Estimates from a network trained on simulations for known or invented materials (not calculations)

Formula, Symmetry, System, Method, Remark, Result
Sc6Co5Ir, Cmmm, (001) surface, ML-r2SCAN, -, γ_surf 2.03 J/m²
PbZr0.75Ti0.25O3/LaAlO3 on SrTiO3(001), -, -, an ML model of a dielectric-dependent hybrid + SOC, this method failed a lab check, conduction band lineup (LaAlO3 measured from PbZr0.75Ti0.25O3) 1.35 eV